Compound & Space group & System & Theory & Remark & Result \\
\hline
Be3CdWSeS5 & Cmc21 & Nb on W's site & ML-hybrid DFT (HSE06) & further charges may be stable & trap level E_t − E_v (0/1-) 0.60 eV \\
Ba6Ni5 & I4/mmm & (105) surface & ML-DFT (r2SCAN) & - & WF 2.27 eV \\
CsYGeS4 & P2_1 & - & ML-r²SCAN+rVV10 & - & effective mass (holes) 1.29 m₀ \\
Pd2Si on α-Ga2O3(11-20) & - & - & ML-DFT (r2SCAN) & - & interfacial energy γ 0.17 J m-2 \\
V2Rh5Ir & Amm2 & - & ML-DFT (r2SCAN) & - & bulk modulus B 292 GPa \\
Na3Lu2InO6 & R-3m & (10-17) surface & ML-DFT (r2SCAN) & - & IP 4.34 eV \\
Ba2LaCuNi2Mo2O12 & P2_1 & (001) slab & an ML model of the study of adsorption in HSE06 (starting from r²SCAN's structures) & - & energy of adsorption of H2O from the Heyd–Scuseria–Ernzerhof (HSE06) functional -0.84 eV \\
ZnHS & P3m1 & - & ML-hybrid DFT (HSE06) & - & optical dielectric constant 4.09 \\
monolayer MoS2 on W(111) & - & - & ML-r²SCAN+rVV10 with HSE06 band edges & this method failed a lab check & electron injection barrier 0.72 eV \\
Na6Mg3Sc3In5Ni9 & R-3 & - & ML-r²SCAN, quasi-harmonic to first order & - & mean linear thermal expansion coefficient at 300 K from r2SCAN 19.7 10⁻⁶/K \\
ScGaSiO5 & Cc & (111) slab, from the bulk band edges & ML-hybrid DFT (HSE06) & - & IP 8.27 eV \\
Ta2SiP7Ru8 & P6_3/mmc & - & ML-DFT (r2SCAN) & - & bulk modulus B 245 GPa \\